Calculated results with some random noise added

α-Al₂O₃, lanthanum replacing aluminum next to calcium replacing aluminum (LaAl–CaAl)
functional: approximate HSE06
binding energy (positive if they attract) (Ca_Al(-1) + La_Al(0) → Ca_Al–La_Al(-1)): 0.16 eV

β-Ga₂O₃ (space group C2/m), chlorine replacing oxygen next to chlorine replacing oxygen (ClO–ClO)
functional: approximate HSE06
binding energy (positive if they attract) (between neutral defects): -0.38 eV

zinc-blende AsGa (space group F-43m), interstitial hydrogen next to tin replacing gallium (Hᵢ–Sn_Ga)
functional: approximate HSE06
binding energy (positive if they attract) (Sn_Ga(+1) + H_i(+1) → Sn_Ga–H_i(+2)): -0.42 eV

cubic O₃Sc₂ (space group Ia-3), zirconium replacing scandium next to silicon replacing scandium (ZrSc–SiSc)
functional: approximate HSE06
binding energy (positive if they attract) (Si_Sc(-1) + Zr_Sc(0) → Si_Sc–Zr_Sc(-1)): 0.01 eV

monoclinic HfO₂, interstitial copper next to calcium replacing hafnium (Cuᵢ–Ca_Hf)
functional: approximate HSE06
binding energy (positive if they attract) (Ca_Hf(-2) + Cu_i(+2) → Ca_Hf–Cu_i(0)): 1.44 eV

4H-SiC (space group P63mc), As on Si's site next to As on Si's site
functional: approximate HSE06
remark: a level of As_Si–As_Si(0) may be missing
binding energy (positive if they attract) (As_Si(+1) + As_Si(+1) + 2 e⁻ → As_Si–As_Si(0)): -0.39 eV

bixbyite In2O3 (space group Ia-3), Ga on In's site next to Zn on In's site
functional: approximate HSE06
binding energy (positive if they attract) (between neutral defects): 0.66 eV

diamond-cubic Ge (space group Fd-3m), C on Ge's site next to Sn on Ge's site
functional: approximate HSE06
binding energy (positive if they attract) (C_Ge(0) + Sn_Ge(0) → C_Ge–Sn_Ge(0)): 0.51 eV

O₄SiZr (space group I4₁/amd), interstitial hydrogen next to lanthanum replacing zirconium (Hᵢ–La_Zr)
functional: approximate HSE06
binding energy (positive if they attract) (La_Zr(-1) + H_i(+1) → La_Zr–H_i(0)): 0.51 eV

zircon-type HfO₄Si, nitrogen replacing oxygen next to aluminum replacing silicon (NO–AlSi)
functional: approximate HSE06
remark: Al_Si–N_O(+4) has rearranged away from the named sites; N_O(+5) may not be converged; the host may rearrange around N_O(+5)
binding energy (positive if they attract) (Al_Si(-1) + N_O(+5) → Al_Si–N_O(+4)): 4.9 eV

cubic AsB (space group F-43m), interstitial hydrogen next to an arsenic-on-boron antisite defect (Hᵢ–As_B)
functional: approximate HSE06
binding energy (positive if they attract) (As_B(+1) + H_i(-1) → As_B–H_i(0)): 1.26 eV

hexagonal GaN, manganese replacing gallium next to arsenic replacing nitrogen (MnGa–AsN)
functional: approximate HSE06
binding energy (positive if they attract) (between neutral defects): 1.66 eV